Surrogate-model predictions

* HfO2 (Pca21), B on Hf's site next to Te on O's site: ML-estimated HSE06 Eb for B_Hf′ + Te_O^{×} → (B_Hf-Te_O)′ (energy cost of separating the pair) 2.22 eV
* monoclinic gallia, Se atom occupying an O lattice site next to a Sn atom occupying a Ga lattice site (SeO–SnGa): surrogate HSE06 Eb for Se_O^{••} + Sn_Ga^{•} → (Se_O-Sn_Ga)^{•••} (energy cost of separating the pair) -1.04 eV
* HZO (Pc), Ba atom occupying a Hf lattice site next to a La atom occupying a Hf lattice site (BaHf–LaHf), alloy in an ordered configuration: estimated HSE06 Eb for EF = Ev + Eg/2 (energy cost of separating the pair) -0.17 eV
* theta-Al2O3 (C2/m), Si on Al's site next to Si on Al's site: ML-predicted HSE06 Eb for Si_Al′ + Si_Al^{•} → (Si_Al-Si_Al)^{×} (energy cost of separating the pair) 0.94 eV
* rhombohedral lanthanum aluminum oxide, Si atom occupying an O lattice site next to a N interstitial defect (Si_O–N_i): ML-estimated HSE06 Eb for Si_O^{••••••} + N_i^{•} → (Si_O-N_i)^{•••••••} (energy cost of separating the pair) 0.39 eV
* monoclinic zirconium oxide, Ca atom occupying a Zr lattice site next to a Hf atom occupying a Zr lattice site (CaZr–HfZr): estimated HSE06 Eb for Ca_Zr′′ + Hf_Zr^{×} → (Ca_Zr-Hf_Zr)′′ (energy cost of separating the pair) 0.02 eV
* C (Fd-3m), Sc on C's site next to Se on C's site: ML-estimated HSE06 Eb for Sc_C′ + Se_C^{•} → (Sc_C-Se_C)^{×} (energy cost of separating the pair) 1.9 eV
* cubic boron nitride, S atom occupying a N lattice site next to a Li interstitial defect (S_N–Li_i): ML-estimated HSE06 Eb for EF = Ev + Eg/2 (energy cost of separating the pair) -0.92 eV